Neural-network predictions for known or invented materials (not simulated directly)

ML-DFT (r2SCAN) predicts that TiVCr$_2$ (space group Fm-3m) has a Fermi velocity v$_F$ (rms) of 3.67 ×10⁵ m/s.
ML-r2SCAN+rVV10 predicts that EuY$_2$Te$_4$ (space group P2/m) has a Fermi velocity v$_F$ (rms) of 1.58 ×10⁵ m/s.
ML-DFT (r2SCAN) predicts that Zn3Fe4Sn3Pt3Rh3 (space group P4/nmm) has a Fermi velocity v$_F$ (rms) of 4.58 ×10⁵ m/s.
ML-DFT (r2SCAN) gives AgMn$_2$Se$_4$ (space group P2/m) a Fermi velocity v$_F$ (rms) of 4.10 ×10⁵ m/s.